Machine-learning estimates, not calculations

zircon (ZrSiO₄), complex of zinc replacing zirconium and the vanadium interstitial; ML-HSE06 hybrid DFT; binding energy (energy cost of separating the pair) for (Zn_{Zr}–vanadiumᵢ)⁺ formed from Zn_{Zr}²⁻ + vanadiumᵢ³⁺: 3.55 eV
2H-WSe2, Mg-on-W substitution paired with an empty W lattice site at nearest-neighbour distance; ML-HSE06; complex binding energy with E_F at mid-gap: 1.32 eV